a-SiO2-HfO2 (molar ratio 62:38) | ML-r2SCAN with HSE06's shift (remark: a learned potential made the glass; this method failed a lab check) | predicted Tauc gap: 6.15 eV
amorphous Ge2S88Se10 | ML-r2SCAN with HSE06's shift (remark: a learned potential made the glass; this method failed a lab check) | predicted Tauc gap: 2.34 eV
a-Te75Ge20P5 | ML-r2SCAN with HSE06's shift (remark: a learned potential made the glass; this method failed a lab check) | predicted Tauc gap: 0.58 eV
a-Y2O3–ZrO2 (41.8 mol% Y2O3, 58.2 mol% ZrO2) | ML-r2SCAN with HSE06's shift (remark: a learned potential made the glass; this method failed a lab check) | predicted Tauc gap: 5.26 eV
amorphous Ti55Zr37Al8 oxide | ML-r2SCAN with HSE06's shift (remark: a learned potential made the glass; this method failed a lab check) | predicted Tauc gap: 4.19 eV
amorphous Si77Y17Al6 oxynitride with 50% N | ML-r2SCAN with HSE06's shift (remark: a learned potential made the glass; this method failed a lab check) | predicted Tauc gap: 4.75 eV
a-Bi2O3–B2O3–SiO2 (39.3 mol% Bi2O3, 31.6 mol% B2O3, 29.1 mol% SiO2) | ML-r2SCAN with HSE06's shift (remark: a learned potential made the glass; this method failed a lab check) | predicted Tauc gap: 4.03 eV
a-HfO2–P2O5–Al2O3 (85.1 mol% HfO2, 9.2 mol% P2O5, 5.7 mol% Al2O3) | ML-r2SCAN with HSE06's shift (remark: a learned potential made the glass; this method failed a lab check) | predicted Tauc gap: 5.71 eV